## monoclinic YBaF5 (C2/c, #15), K on the Ba site
ML-r2SCAN with HSE06 band edges results
remark: further charges may be stable
(0/−1) charge transition level above the VBM: 2.22 eV

## Cu2CdSnTe3S (Cm), N on S's site
ML-r2SCAN+rVV10 with HSE06 band edges results
remark: further charges may be stable
(0/−1) charge transition level above the VBM: 0.01 eV

## tetragonal Be2Si3Ni6Ge8N20 (I-4, #82), C on the N site
ML-HSE06 results
remark: further charges may be stable
(0/−1) charge transition level above the VBM: 1.39 eV

## monoclinic BaB2Se4 (Cc, #9), Mg on the Ba site
ML-r2SCAN+rVV10 with HSE06 band edges results
remark: further charges may be stable
(0/−1) charge transition level above the VBM: 2.61 eV

## trigonal Cd4MgSe5 (P3m1, #156), Cd vacancy
ML-HSE06 results
remark: further charges may be stable
(0/−1) charge transition level above the VBM: 0.74 eV

## ErCuS2 (Pnma), Ge on Er's site
ML-HSE06 results
remark: further charges may be stable; 4f levels left out
(0/−1) charge transition level above the VBM: 0.89 eV

## fluorite CaF2, Er on the Ca site
ML-r2SCAN with HSE06 band edges results
remark: further charges may be stable; 4f levels left out
(0/−1) charge transition level above the VBM: 8.71 eV

## tetragonal Ga2CuAsTe2 (I-4m2, #119), C on the As site
ML-HSE06 results
remark: further charges may be stable
(0/−1) charge transition level above the VBM: 0.03 eV

## tetragonal MgAgAsO4 (I-4, #82), N on the O site
ML-DD-RSH-CAM results
remark: further charges may be stable
(0/−1) charge transition level above the VBM: 3.97 eV

## tetragonal MgSiP2 (I-42d, #122), Li on the Mg site
ML-r2SCAN with HSE06 band edges results
remark: further charges may be stable
(0/−1) charge transition level above the VBM: 0.29 eV

## Bi2Te2Se (R-3m), Pb on Bi's site
ML-HSE06 results
remark: further charges may be stable
(0/−1) charge transition level above the VBM: 0.00 eV

## ZnZrO3 (R-3c), interstitial H
ML-HSE06 results
remark: further charges may be stable
(0/−1) charge transition level above the VBM: 4.33 eV

## monoclinic GaMnCuSe3 (Cm, #8), Li on the Mn site
ML-r2SCAN with HSE06 band edges results
remark: further charges may be stable
(0/−1) charge transition level above the VBM: 0.15 eV

## rhombohedral Ge8Te7Se (R3m, #160), N on the Te site
ML-HSE06 results
remark: further charges may be stable
(0/−1) charge transition level above the VBM: 0.00 eV

## triclinic CaGeO3 (P-1, #2), F on the O site
ML-r2SCAN with HSE06 band edges results
remark: further charges may be stable
(0/−1) charge transition level above the VBM: 3.69 eV

## rhombohedral Zn3NbBaO3F7 (R-3m, #166), Ti on the Nb site
ML-HSE06 results
remark: further charges may be stable
(0/−1) charge transition level above the VBM: 1.11 eV